Properties predicted by machine learning for known or invented materials.

According to ML-DFT-r2SCAN, the orthorhombic BiCuNiS3(102) surface (P2_12_12_1) has a surface formation energy of 0.46 J/m^2.